Surrogate-model predictions for known or invented materials (not simulated directly)

With ML-r2SCAN with HSE06 band edges, we obtain for N on S's site in Ga2S3 (space group Cc) (in the growth that favours it most) (remark: further charges may be stable) a formation energy (E<sub>F</sub> = E<sub>g</sub>/2) of 1.5 eV.